Within ML-r²SCAN+rVV10, amorphous W81Zr19 oxide (remark: a learned potential made the glass) is found to have an E-modulus of 43 GPa. Within ML-DFT-r2SCAN, amorphous copper-tungsten-boron-phosphorus (75 at.% Cu, 11 at.% W, 6 at.% B and 8 at.% P) (remark: a learned potential made the glass; the modulus is about 15% above a fully relaxed glass's) is found to have an E-modulus of 100 GPa. Within ML-r²SCAN+rVV10, non-crystalline B22.3Si16.1O53.6N8 (remark: a learned potential made the glass) is found to have an E-modulus of 49 GPa. amorphous W69B31 was studied in ML-DFT-r2SCAN (remark: a learned potential made the glass; the modulus is about 15% above a fully relaxed glass's), where its E-modulus equals 285 GPa. non-crystalline Y31Al13.3O34N21.7 was studied in ML-r²SCAN+rVV10 (remark: a learned potential made the glass), where its E-modulus equals 118 GPa. Within ML-r²SCAN+rVV10, non-crystalline Ta-Al-Si-O (cation ratio Ta:Al:Si = 45:28:27) (remark: a learned potential made the glass) is found to have an E-modulus of 83 GPa. non-crystalline Si28.6Ge7.3Y2.7O32.5N28.9 was studied in ML-r²SCAN+rVV10 (remark: a learned potential made the glass), where its E-modulus equals 137 GPa. non-crystalline cobalt-zirconium-hydrogen (59 at.% Co, 6 at.% Zr and 35 at.% H) was studied in ML-DFT-r2SCAN (remark: a learned potential made the glass; the modulus is about 15% above a fully relaxed glass's), where its E-modulus equals 140 GPa. non-crystalline Si27.5B9.4Mg2.4O38.8N21.8 was studied in ML-r²SCAN+rVV10 (remark: a learned potential made the glass), where its E-modulus equals 108 GPa. non-crystalline IGZO (In:Zn:Ga = 60:32:8) was studied in ML-r²SCAN+rVV10 (remark: a learned potential made the glass), where its E-modulus equals 105 GPa. Within ML-r²SCAN+rVV10, non-crystalline Ba-Al-O (cation ratio Ba:Al = 60:40) (remark: a learned potential made the glass) is found to have an E-modulus of 54 GPa. Within ML-r²SCAN+rVV10, non-crystalline tin-germanium-selenium (5 at.% Sn, 45 at.% Ge and 50 at.% Se) (remark: a learned potential made the glass) is found to have an E-modulus of 30 GPa. Within ML-r²SCAN+rVV10, amorphous In34Pb9Se57 (remark: a learned potential made the glass) is found to have an E-modulus of 32 GPa. non-crystalline Si31.8Sr6.5O45.1N16.7 was studied in ML-r²SCAN+rVV10 (remark: a learned potential made the glass), where its E-modulus equals 94 GPa. amorphous Si69Fe22La9 oxide was studied in ML-r²SCAN+rVV10 (remark: a learned potential made the glass), where its E-modulus equals 64 GPa. amorphous Sn63Si14Ga12Al11 oxide was studied in ML-r²SCAN+rVV10 (remark: a learned potential made the glass), where its E-modulus equals 120 GPa. Within ML-DFT-r2SCAN, amorphous Ni29Si53Nb18 (remark: a learned potential made the glass; the modulus is about 15% above a fully relaxed glass's) is found to have an E-modulus of 160 GPa. Within ML-r²SCAN+rVV10, non-crystalline Hf-Zr-La-O (cation ratio Hf:Zr:La = 57:34:9) (remark: a learned potential made the glass) is found to have an E-modulus of 137 GPa. Within ML-r²SCAN+rVV10, non-crystalline Hf17.7Al15.2Zr9.3O19.6N38.1 (remark: a learned potential made the glass) is found to have an E-modulus of 167 GPa. non-crystalline Si33.8Al4.5Zr2.4O19.6N39.7 was studied in ML-r²SCAN+rVV10 (remark: a learned potential made the glass), where its E-modulus equals 194 GPa. Within ML-r²SCAN+rVV10, non-crystalline Ta-Al-O (cation ratio Ta:Al = 58:42) (remark: a learned potential made the glass) is found to have an E-modulus of 104 GPa. Within ML-r²SCAN+rVV10, non-crystalline tungsten-silicon-carbon-hydrogen (6 at.% W, 39 at.% Si, 52 at.% C and 3 at.% H, density 2.060 g/cm³) (remark: a learned potential made the glass) is found to have an E-modulus of 147 GPa. Within ML-r²SCAN+rVV10, amorphous Si48Nb28Hf24 oxide (remark: a learned potential made the glass) is found to have an E-modulus of 71 GPa. non-crystalline Si0.239B0.707C0.054:H (8 at.% H, density 1.777 g/cm³) was studied in ML-r²SCAN+rVV10 (remark: a learned potential made the glass), where its E-modulus equals 115 GPa.